Machine-learning estimates, not calculations

Within estimated r2SCAN, the N interstitial in charge state -3 in HfO2 (P21/c) (monoclinic) is found to have a migration enthalpy of 2.34 eV. Within ML-predicted HSE06, S on the O site paired with an O atom at an interstitial site in bixbyite In2O3 (Ia-3) (remark: shallow levels aren't counted) is found to have a transition level above valence band (+5/+2) of 0.91 eV. Nitrogen hopping via vacancies in SiO2 (P3221) (α-quartz, on O's site, paired with a vacancy of O, charge 0) was studied in ML-estimated r2SCAN, where its migration barrier equals 4.26 eV. Within ML-predicted HSE06, a complex of a Mg atom occupying a Hf site and a Ta atom occupying a Si site in hafnon, HfSiO4 (remark: shallow levels aren't counted) is found to have a -1/-2 ionization level above the VBM of 6.34 eV. Within estimated r2SCAN, S migration by the interstitial mechanism in YF3 (Pnma) (orthorhombic, charge 0) is found to have a migration barrier of 0.67 eV. Within estimated HSE06, a Cr_i interstitial beside S at a C site in C (Fd-3m) is found to have a pair binding energy (S_C(0) + Cr_i(0) → S_C–Cr_i(0)) of 3.41 eV. W in interstitial configuration [+2] in GeO2 (P42/mnm) (rutile) was studied in ML-estimated HSE06, where its long-range migration barrier equals 2.14 eV. A fluorine substitutional on oxygen neighboring a vanadium interstitial defect in rutile TiO2 was studied in surrogate HSE06, where its binding energy (positive if they attract) (between neutral defects) equals 0.15 eV.